formula & method & remark & electron barrier from the first layer into the second [eV] \\
\hline
junction between YGaO₃ and PbTiₓGe₁₋ₓO₃ (x = 0.5) grown on PbTi₀.₅Ge₀.₅O₃(001) & an ML model of a dielectric-dependent hybrid+SOC & this method failed a lab check & -1.6 \\
junction between BaₓCa₁₋ₓTiO₃ (x = 0.5) and LaScO₃ grown on Ba₀.₅Ca₀.₅TiO₃(001) & an ML model of a dielectric-dependent hybrid+SOC & this method failed a lab check & 2.7 \\
β-Al1.5Ga0.5O3/β-Al1.25Ga0.75O3 on β-Al1.25In0.25Ga0.5O3(−201) & an ML model of a dielectric-dependent hybrid+SOC & this method failed a lab check & -0.2 \\
junction between PbHfO₃ and K₀.₅Na₀.₅Ta₀.₇₅Nb₀.₂₅O₃ grown on PbSnO₃(001) & an ML model of a dielectric-dependent hybrid+SOC & this method failed a lab check & -0.7 \\
junction between BaTiO₃ and SrHfₓSn₁₋ₓO₃ (x = 0.75) grown on Ca₀.₅Pb₀.₅SnO₃(001) & an ML model of a dielectric-dependent hybrid+SOC & this method failed a lab check & 2.7 \\
junction between SrTiO₃ and PbZrₓTi₁₋ₓO₃ (x = 0.5) grown on SrGeO₃(001) & an ML model of a dielectric-dependent hybrid+SOC & this method failed a lab check & 0.4 \\
junction between β-AlₓIn₁₋ₓGaO₃ (x = 0.75) and β-Al₂O₃ grown on β-Ga₂O₃(010) & an ML model of a dielectric-dependent hybrid+SOC & this method failed a lab check & 1.5 \\
junction between SrZrₓTi₁₋ₓO₃ (x = 0.5) and SrₓPb₁₋ₓTiO₃ (x = 0.5) grown on KTaO₃(001) & an ML model of a dielectric-dependent hybrid+SOC & this method failed a lab check & -0.8 \\
junction between β-(AlₓGa₁₋ₓ)₂O₃ (x = 0.375) and β-Al₁.₂₅In₀.₂₅Ga₀.₅O₃ grown on β-Ga₂O₃(010) & an ML model of a dielectric-dependent hybrid+SOC & this method failed a lab check & 0.0 \\
junction between β-(InₓGa₁₋ₓ)₂O₃ (x = 0.125) and β-Al₁.₂₅In₀.₂₅Ga₀.₅O₃ grown on β-Ga₂O₃(2̄01) & an ML model of a dielectric-dependent hybrid+SOC & this method failed a lab check & 0.8 \\
junction between β-Al₀.₂₅In₀.₂₅Ga₁.₅O₃ and β-AlₓIn₁₋ₓGaO₃ (x = 0.5) grown on β-Al₀.₂₅Ga₁.₇₅O₃(010) & an ML model of a dielectric-dependent hybrid+SOC & this method failed a lab check & -0.1 \\
junction between SrHfₓTi₁₋ₓO₃ (x = 0.5) and SrZrₓHf₁₋ₓO₃ (x = 0.75) grown on SrHf₀.₂₅Ge₀.₇₅O₃(001) & an ML model of a dielectric-dependent hybrid+SOC & this method failed a lab check & 1.0 \\